Surrogate-model predictions

germanium, Ga_Ge-Na_i pair by ML-HSE06 => neutral-state association energy 1.15 eV
monoclinic Ga2O3, one Ag atom in place of a host Ga atom adjacent to Nb on the Ga sublattice by ML-HSE06 => fixed-charge binding energy (q = +2) 0.42 eV